Approximate values from a learned model for known or invented materials.

| Compound | Space group | Case | Method | ΔE for site exchange of a nearby atom pair [eV] |
|---|---|---|---|---|
| NZP-type CaZr4P6O24 | - | Ca–Zr exchange defect, charge: 0 | ML-r2SCAN | 3.13 |
| Ho4Cr3CoSiSn3 | No. 186 | Si–Ho exchange defect, charge: 0 | ML-r2SCAN | 3.21 |
| RhBi31O32Se16 | No. 99 | Rh–Bi exchange defect, charge: 0 | ML-r2SCAN | 1.77 |
| Rh5Ir2Ni2Cu2Zn2La6 | No. 216 | Cu–Ni exchange defect, charge: 0 | ML-r2SCAN | -0.09 |
| AuMg2N | No. 63 | Au–Mg exchange defect, charge: 0 | ML-r2SCAN | 2.03 |
| Al3Si4BMo5 | No. 121 | B–Si exchange defect, charge: 0 | ML-r2SCAN | 1.76 |
| AlBeGeN6 | No. 9 | Al–Be exchange defect, charge: 0 | ML-r2SCAN | -0.15 |
| Mg4Ta2O9 | P-3c1 | Mg and Ta on each other's sites, charge: 0 | ML-r2SCAN | 2.10 |
| RbCsSb2O4 | No. 5 | Sb–Cs exchange defect, charge: 0 | ML-r2SCAN+rVV10 | 2.69 |
| Ir3OsMo3 | No. 176 | Mo–Os exchange defect, charge: 0 | ML-r2SCAN | 0.21 |
| La12Fe6Sn | Im-3 | Fe and La on each other's sites, charge: 0 | ML-r2SCAN | 2.57 |
| Sr3Ag | No. 123 | Ag–Sr exchange defect, charge: 0 | ML-r2SCAN | 1.69 |
| CdNi3C | Pm-3m | Cd and Ni on each other's sites, charge: 0 | ML-r2SCAN | 2.08 |
| Ga2V3S6 | P-3m1 | V and Ga on each other's sites, charge: 0 | ML-r2SCAN+rVV10 | 1.72 |
| Cd4MgSe5 | No. 160 | Cd–Mg exchange defect, charge: 0 | ML-r2SCAN+rVV10 | -0.07 |
| NiMgO2 | No. 166 | Ni–Mg exchange defect, charge: 0 | ML-r2SCAN+rVV10 | 0.84 |
| TiCo | Pm-3m | Co and Ti on each other's sites, charge: 0 | ML-r2SCAN | 2.54 |
| Pt2Y | No. 74 | Pt–Y exchange defect, charge: 0 | ML-r2SCAN | 3.43 |
| Ag4EuSi2 | No. 136 | Eu–Ag exchange defect, charge: 0 | ML-r2SCAN | 1.91 |
| AlHg2AgSe4 | No. 121 | Ag–Hg exchange defect, charge: 0 | ML-r2SCAN | 0.19 |
| Zn3Sb4O6F6 | No. 217 | Sb–Zn exchange defect, charge: 0 | ML-r2SCAN | 2.38 |
| CuAl2O10Se3 | No. 53 | Cu–Al exchange defect, charge: 0 | ML-r2SCAN | 0.40 |
| ZnSn | P63/mmc | Zn and Sn on each other's sites, charge: 0 | ML-r2SCAN | 0.98 |
| GaAl3P4 | No. 215 | Ga–Al exchange defect, charge: 0 | ML-r2SCAN | -0.07 |